However they are worded, all statements below give machine-learned estimates of the named method's results, not calculations or measurements. Some random noise has been added.

Note on N on S's site next to interstitial Hf in 2H-MoS2 (P63/mmc): association energy for neutral pair from neutral constituents (positive = bound) with ML-predicted HSE06 is about 3.1 eV.
The binding energy (positive if they attract) (between neutral defects) for the (V_S–Scᵢ) defect complex in molybdenite (molybdenum disulfide) (P6₃/mmc), according to ML-predicted HSE06, is 1.9 eV.
With exchange and correlation described by ML-predicted HSE06, the binding energy (positive if they attract) (between neutral defects) for the complex formed by a Mo vacancy defect and a Be atom occupying a Mo lattice site in 2H-molybdenum disulphide is 0.91 eV.
Our ML-predicted HSE06 estimate of the E_bind (> 0 is attractive) for neutral defects for Sn on Zn's site next to interstitial O in wurtzite ZnO (P63mc) is 2.1 eV.
Applied to a pair made of a missing La atom and substitutional Hf on the Al site in rhombohedral LAO, ML-predicted HSE06 gives the E_bind (neutral defects, positive means attraction) as about 3.7 eV.
[ML-predicted HSE06] The binding energy E_b (> 0 is attractive) for neutral defects for the Co–Li complex (Co_Be–Li_i) in wurtzite BeO (P6_3mc, #186) is 1.5 eV.
Going by ML-predicted HSE06, the binding energy (positive if they attract) (between neutral defects) for a pair made of Hf-site Ba and Ti at an interstitial site in zircon-type hafnium silicate should be 8.0 eV.
The binding energy of the complex (neutral pair from neutral constituents, positive = bound) that ML-predicted HSE06 assigns to the C_As–Au_Al complex in zinc-blende AlAs (F4̄3m) is 0.1 eV.
